Output of a DFT surrogate (not simulated directly).

When Eu on the Al site (Eu_Al) in Ba3Al2F12 (Pnnm, #58) (growth conditions giving the lowest defect formation energy) is calculated with ML-r2SCAN with HSE06 band edges (remark: further charges may be stable), the defect formation energy at mid-gap is 0.8 eV.

When Zr6FeIn2 (P-62m, #189) is calculated with ML-r2SCAN, quasi-harmonic to first order, the mean linear thermal expansion coefficient at 300 K from r2SCAN is 9 ppm/°C.

When Ca2Co3O8 (C2/m, #12) is calculated with ML-r2SCAN, quasi-harmonic to first order, the mean linear thermal expansion coefficient at 300 K from r2SCAN is 7 ppm/°C.

When the K3BeF5(001) surface (I4/mcm, #140) is calculated with ML-r2SCAN, the E_vac − E_VBM is 6.1 eV.

We ran ML-r2SCAN and r2SCAN+rVV10 on CsSmSiS4 (P212121, #19) and found that its optical permittivity ε_opt is 4.3.

We ran ML-r2SCAN on AgFeCr4S8 (F-43m, #216) (remark: without LO-TO splitting) and found that its top zone-centre optical mode is 378 cm-1.

We ran ML-r2SCAN+rVV10 with HSE06 band edges on P-3m1 CaMg2Bi2(0001)/I4/mmm Bi2O2Se(112) and found that its valence band offset ΔE_v (positive if lower in Bi2O2Se) is 2.0 eV.

We ran ML-r2SCAN+rVV10 on Ge9As12W4Se6N2 (P4mm, #99) and found that its G is 33 GPa.

We ran ML-DD-r2SCANH with spin-orbit coupling on Er4Mg12Hg3Pb2S23 (P21, #4) (remark: 4f levels left out) and found that its predicted E_gap is 2.7 eV.

We ran ML-r2SCAN+rVV10 on double-layer CuBi2O4 (remark: this method failed a lab check) and found that its work of separation W_sep is 0.43 J/m^2.

We ran ML-HSE06 on amorphous Si76Sr24 oxide (remark: a learned potential made the glass) and found that its predicted electronic gap counting tail states is 5.4 eV.

We ran ML-r2SCAN on Ba and P on each other's sites in BaMnP2S8 (P-3, #147) (charge: 0) and found that its energy required to interchange two atoms on nearby lattice sites is 5.1 eV.

When Lu2Ni3CoV4 (Pmc21) is calculated with ML-r2SCAN, the E_f is -0.2 eV/atom.

When Tb on the Mg site (Tb_Mg) in 6H-perovskite Ba3MgSb2O9 is calculated with ML-DD-RSH-CAM (remark: further charges may be stable; 4f levels left out), the (1+/0) level relative to the valence band maximum is 5.9 eV.

We ran ML-r2SCAN on the Ca3CdSn3(10-1) surface (C2/m, #12) and found that its H adsorption energy (r2SCAN) is -0.1 eV.

When amorphous Si52Y24Sc17Ti7 oxide is calculated with ML-r2SCAN (remark: a learned potential made the glass), the formation energy is -3.3 eV/atom.

When the Bi(01-12)/monolayer phosphorene junction is calculated with ML-r2SCAN+rVV10, the unrelaxed work of adhesion is 0.4 J/m^2.

We ran ML-r2SCAN+rVV10 on Al3SbP2 (P-421m) and found that its G is 42 GPa.

When Im-3m Fe(110) on Pm-3m KZnF3(100), fit 2 is calculated with ML-r2SCAN+rVV10 with HSE06 band edges (remark: this method failed a lab check), the electron injection barrier is 2.6 eV.

When a-BaO/GaN is calculated with ML-r2SCAN with hybrid band edges (remark: a learned potential made the glass; this method failed a lab check), the electron tunneling barrier is 0.7 eV.

We ran ML-r2SCAN on the CaCo2Si2Mo14C4(101) surface (I4/mmm, #139) and found that its WF is 3.8 eV.

When P42/mnm TaO2(110) on P-3m1 La2O2Se(0001) is calculated with ML-r2SCAN+rVV10 with HSE06 band edges (remark: this method failed a lab check), the electron injection barrier is 0.9 eV.

When N on Se's site in BaSe3 (P-421m) (in the growth that favours it most) is calculated with ML-r2SCAN+rVV10 with HSE06 band edges (remark: further charges may be stable), the defect formation energy at mid-gap is 3.6 eV.

When the Ca21La3Si8(100) surface (Pnma, #62) is calculated with ML-PBEsol, the surface energy per unit area is 0.7 J/m^2.

We ran ML-r2SCAN on Li7Ti5O12 (C2/m, #12) and found that its bulk modulus B is 128 GPa.

We ran ML-HSE06 on Na3AlF6 (R-3, #148) and found that its optical permittivity ε_opt is 1.9.

We ran ML-r2SCAN+rVV10 with HSE06 band edges on the Y(10-10)/monolayer MoS2 junction (remark: this method failed a lab check) and found that its electron injection barrier is 0.6 eV.

We ran an ML model of the study of adsorption in HSE06 (starting from r2SCAN's structures) on the Hf2Zr3C4(010) surface (C2/m, #12) and found that its hybrid-DFT (HSE06) adsorption energy for *F is -2.5 eV.

We ran ML-r2SCAN on the V2W(0001) surface (P-3m1, #164) and found that its WF is 3.8 eV.

When a W3Os/a-HfSiO4 gate stack, interfacial oxygen 2 nm⁻² is calculated with ML-r2SCAN (remark: a learned potential made the glass), the unrelaxed W_sep is 1.7 J/m^2.

We ran ML-r2SCAN with HSE06's shift on non-crystalline Bi19.8Zn14Hf7.4O58.7 (remark: a learned potential made the glass; this method failed a lab check) and found that its predicted E_Tauc is 3.3 eV.

When the interface of AlAsSb (Sb fraction 0.6875) with CdSSe (Se fraction 0.875) (substrate: InAs(001)) is calculated with ML-HSE06 + spin-orbit coupling (remark: this method failed a lab check), the valence band offset ΔE_v (positive if lower in CdS0.125Se0.875) is 1.1 eV.